* LuPd(110)/LaSb5O12(10-11) interface: ML-r²SCAN+rVV10 (remark: this method failed a lab check) work of separation 3.3 J/m²
* wurtz-stannite Cu2MgSiS4, interstitial Ni atom (Ni_i): an ML model of the study of a defect (r²SCAN, against HSE06's band edges) (remark: further charges may be stable) defect's formation energy in mid-gap, under the growth that favours it 2.2 eV
* AgMg(110) on MgAl2O4(001): ML-r²SCAN+rVV10 (remark: this method failed a lab check) work of separation 0.6 J/m²
* CoAl(110) on α-cristobalite-type SiO2(001): ML-r²SCAN+rVV10 (remark: this method failed a lab check) work of separation 2.0 J/m²
* ZnTiTc2 in No. 216, (111) slab: ML-r2SCAN work function 4.1 eV
* MgIn2SiAs4 in No. 82: ML-r2SCAN electronic permittivity by r2SCAN 10
* Ti8N7 in P-1, (211) surface: ML-r2SCAN work function 2.9 eV
* Ta(110) on PbWO4(101) (scheelite structure): ML-r²SCAN+rVV10 with HSE06 band edges electron barrier 1.3 eV